Estimates, from a fitted model

Table 1. Selected properties of Hg2CdBaTe4. ML-estimated fundamental band gap: 1.22 eV

Table 1. Selected properties of LiCuPO4. ML-estimated fundamental band gap: 3.69 eV

Table 1. Selected properties of WCa2S4. ML-estimated enthalpy of formation from the elements: -1.7 eV per atom

Table 1. Selected properties of GaBe2AsSeS4. ML-estimated fundamental band gap: 2.27 eV